Surrogate-model predictions

hexagonal Ru(10-11)/fcc Cu(110) interface by ML-predicted r²SCAN+rVV10 -> work of separation 3.97 J/m²
V(110) on a Cu2O(111) substrate by ML-predicted r²SCAN+rVV10 (remark: this method failed a lab check: a work of adhesion's change between two substrates) -> work of separation 4.11 J/m²
tetragonal ZnF2(101)/antifluorite Li2O(111) interface by ML-predicted r²SCAN+rVV10 -> work of separation 0.62 J/m²
orthorhombic CaTi2O4(001)/orthorhombic TiGe2(010) interface by ML-predicted r²SCAN+rVV10 -> work of separation 1.43 J/m²
orthorhombic LaOS(201)/cubic Ge(100) interface by ML-predicted r²SCAN+rVV10 -> work of separation 1.32 J/m²
monoclinic Nb2O5(100)/hexagonal BaNiO3(10-10) interface by ML-predicted r²SCAN+rVV10 -> work of separation 0.86 J/m²
cubic LiZn(100)/hexagonal BN(0001) interface by ML-predicted r²SCAN+rVV10 (remark: this method failed a lab check: work of separation) -> work of separation 0.34 J/m²
tetragonal CoGa3(111)/α-Ga(001) interface by ML-predicted r²SCAN+rVV10 -> work of separation 1.74 J/m²
cubic ScAl3(111)/tetragonal MoO2(101) interface by ML-predicted r²SCAN+rVV10 -> work of separation 2.66 J/m²
L10 NbIr(100)/tetragonal SrGa4(101) interface by ML-predicted r²SCAN+rVV10 -> work of separation 3.46 J/m²
rhombohedral NaRhO2(0001)/trigonal HfS2(0001) interface by ML-predicted r²SCAN+rVV10 -> work of separation 0.84 J/m²
bcc Li(110)/tetragonal TaMoN(001) interface by ML-predicted r²SCAN+rVV10 -> work of separation 1.58 J/m²
P2/c ScNbO4(110) on I4/mmm Ba2ZrS4(001) by ML-predicted r²SCAN+rVV10 -> work of separation 0.81 J/m²
I4/mcm Cr5B3(101) on I-4 Cu2ZnSnS4(100) by ML-predicted r²SCAN+rVV10 (remark: this method failed a lab check: work of separation) -> work of separation 2.91 J/m²
Pm-3m ScAl3(110) on Pnma SrHfO3(001) by ML-predicted r²SCAN+rVV10 (remark: this method failed a lab check: work of separation) -> work of separation 2.13 J/m²
rhombohedral GeTe(11-20)/α-Bi2Ti4O11(201) interface by ML-predicted r²SCAN+rVV10 -> work of separation 0.41 J/m²
body-centered tetragonal In(101)/orthorhombic InVO4(011) interface by ML-predicted r²SCAN+rVV10 (remark: this method failed a lab check: work of separation) -> work of separation 0.85 J/m²
bcc Ra(110)/cubic TiRu(100) interface by ML-predicted r²SCAN+rVV10 -> work of separation 2 J/m²
I-4 Zr3Te(100) on I4/mmm Rb2HgO2(001) by ML-predicted r²SCAN+rVV10 (remark: this method failed a lab check: work of separation) -> work of separation 1.53 J/m²
Pm-3m ZrIr3(100) on P63/mmc V2AlC(0001) by ML-predicted r²SCAN+rVV10 -> work of separation 6.34 J/m²
Pd(111) on PtSi(210) (MnP structure) by ML-predicted r²SCAN+rVV10 (remark: this method has passed no lab check, and failed one on pairs that react) -> work of separation 3.49 J/m²
P63/mmc MoSe2(0001) on R-3m RbTmO2(0001) by ML-predicted r²SCAN+rVV10 -> work of separation 0.35 J/m²
fluorite-type PtIn2(111)/hexagonal Ru7B3(0001) interface by ML-predicted r²SCAN+rVV10 -> work of separation 2.92 J/m²
AuCu3-type TmIn3(111)/TiSi2(010) (Fddd) interface by ML-predicted r²SCAN+rVV10 -> work of separation 1.95 J/m²